Estimated by a model fitted to DFT

Calculations on Ti2AlN(0001)/NiSb2(010) with ML-r2SCAN+rVV10 yield a work per unit area to separate the interface into two free surfaces of 2.99 J/m^2.